Machine-learning estimates for known or invented materials (not calculations).

Task: estimate the ML-r2SCAN result for AgMg7V8O16 in P-1.
Answer: bulk modulus K 177 GPa

Task: estimate the ML-r²SCAN+rVV10 result for C16H14CoN4O2S2 in P-1.
Answer: bulk modulus K 15 GPa

Task: estimate the ML-r2SCAN result for Si2CoB3 in P6/mmm, #191.
Answer: bulk modulus K 198 GPa

Task: estimate the ML-r²SCAN+U+rVV10 result for CuVMoO6 in P-1.
Answer: bulk modulus K 92 GPa